Within ML-r²SCAN+rVV10, Rh3As2S4 (P3m1, No. 156) is found to have a volume of 17.0 Å³/atom.
AlIr3Sc4 (P4/mmm, No. 123) was studied in ML-DFT (r2SCAN), where its interband ε2 (1.25 eV) equals 30.5.
Within ML-r²SCAN+rVV10, Ba13Y3Sc2In5S28 (P21) is found to have a vibrational free energy (50 K) of 30.4 meV/atom.
ZnPdLa2 (R3m, No. 160) was studied in ML-rev-vdW-DF2, where its density equals 6.91 g/cm³.
Within ML-DFT (r2SCAN), Zn8AuPt3 (C2/m, No. 12) is found to have a lowest plasma frequency of 5.63 eV.
Sr3Y2ScCu3FeO12 (Amm2) was studied in ML-r²SCAN+U, where its distance to the next valence band of its spin equals 0.022 eV.
Ru2SrBa3 (P4mm, No. 99) was studied in ML-r²SCAN+rVV10, where its elastic constant (C44) equals 5.8 GPa.
AuCs2H2 (P4/mnc, No. 128) was studied in ML-DFT (r2SCAN), where its elastic constant (C44) equals 5.4 GPa.
Within ML-r²SCAN+rVV10, Ga6ZnLi3 (R-3m, No. 166) is found to have an elastic constant (C44) of 26.6 GPa.
Within ML-DFT (r2SCAN), Al4Mn4CaRa7S24 (R3m, No. 160) is found to have a lead of parallel spins over the best other order of -4 meV per magnetic atom.
MoZr7Pb8O24 (Pm-3m, No. 221) was studied in ML-DFT (r2SCAN), where its vibrational free energy (600 K) equals -103 meV/atom.
Within ML-DFT (r2SCAN), PdSn2CaBa (C2/m, No. 12) (remark: probably metallic, and in good metals electrons carry most of the heat) is found to have a minimum lattice thermal conductivity of 0.442 W/(m K).